# Values estimated by a neural network for known or invented materials (not calculations)

compound  space group  system  theory  remark  result
monoclinic Ba₃Y₂MoO₉  #15  (201̄) surface plane  ML-r²SCAN  -  IP 4.33 eV
LaSc0.25In0.75O3/KNbO3 on Ba0.5Pb0.5TiO3(001)  -  -  an ML model of a dielectric-dependent hybrid+SOC  this method failed a lab check  CBM of KNbO₃ relative to LaSc₀.₂₅In₀.₇₅O₃ -2.77 eV
RuOI₂ in bilayer form  -  -  ML-r²SCAN+rVV10  this method failed a lab check  work of adhesion 0.290 J/m^2
monoclinic WNi₃Cu₂  #12  (513̄) surface plane  ML-r²SCAN  -  work function 4.99 eV
a-Si₀.₉Dy₀.₁O₁.₉₅/GaN  -  -  ML-r²SCAN with hybrid band edges  a learned potential made the glass; this method failed a lab check; 4f levels left out  conduction-band offset ΔEc (Si₀.₉Dy₀.₁O₁.₉₅ relative to GaN) 3.78 eV
rhombohedral Zr₂₅Zn₃Si₁₀Ag₂  #160  -  ML-r²SCAN  -  bare plasma frequency ωpl 1.74 eV
cubic DyScRhAu  #216  -  ML-GGA-PBEsol  -  bulk modulus B 122 GPa
monoclinic BaZnAs  #12  -  ML-r²SCAN+rVV10  -  predicted Eg 0.24 eV
tetragonal LiGaGe₂As₄  #82  -  ML-r²SCAN+rVV10  -  bulk modulus B 60 GPa
Ag₃In/AlAs(001)  -  -  ML-r²SCAN with HSE06 band edges  this method failed a lab check  n-SBH 1.11 eV
CsCaBr3  C2  -  ML-r²SCAN+rVV10  -  predicted Eg 5.12 eV
orthorhombic Y₂Mg₂Ga  #71  -  ML-r²SCAN, from the Fermi surface  -  average plasma frequency ωp 3.52 eV
amorphous Si54Al33Y13 oxide  -  -  ML-HSE  a learned potential made the glass  predicted gap with tail states 5.77 eV
cubic Li₃Mg₃AlP₄  #216  temperature: 300  ML-r²SCAN  -  lattice contribution to the thermal conductivity at 300 K (directional average, single isotope per element, r2SCAN + BTE) 6.4 W m-1 K-1
cubic InAl₂₆N₂₇  #225  -  ML-r²SCANh  -  predicted Eg 5.53 eV
TiAl2Si  Pmma  (001) surface  an ML model of the study of adsorption in HSE06+D4 (starting from r²SCAN's structures)  -  E_ads(N) from HSE06+D4 -1.21 eV
amorphous Si₀.₆₉Li₀.₂₂Al₀.₀₉O₀.₆N₀.₆₈  -  -  ML-r²SCAN  a learned potential made the glass  zero-frequency dielectric constant 7.44
orthorhombic CaMg₃  #63  neutral Ca vacancy (VCa), Ca-rich limit  ML-r²SCAN  -  E_f 1.67 eV
cubic CoCu₃  #221  migration of the Cu vacancy, path: the easiest  ML-r²SCAN on a learned potential's paths  -  migration energy 0.78 eV
tetragonal Pd₆CuSn₂  #136  -  ML-r²SCAN  -  rigidity modulus 40.1 GPa
rhombohedral Ag₃AlO₃  #167  -  ML-r²SCAN  -  static relative permittivity 13.3
orthorhombic Y₃Ga₁₁  #71  -  ML-r²SCAN  -  bulk modulus B 75 GPa
LuCuO3  C2/m  -  ML-r²SCAN+U  -  formation energy per atom -2.25 eV per atom
KₓNa₁₋ₓTaO₃ (x = 0.5)–CaHfₓSn₁₋ₓO₃ (x = 0.25) heterointerface, pseudomorphic on Ba₀.₅Sr₀.₅Hf₀.₂₅Sn₀.₇₅O₃(001)  -  -  an ML model of a dielectric-dependent hybrid+SOC  this method failed a lab check  CBM of CaHf₀.₂₅Sn₀.₇₅O₃ relative to K₀.₅Na₀.₅TaO₃ 0.95 eV